Q: What does ML-r2SCAN+rVV10 give for AlMg3O(OH)4F3 (P1)?
A: The bulk modulus K is 75 GPa.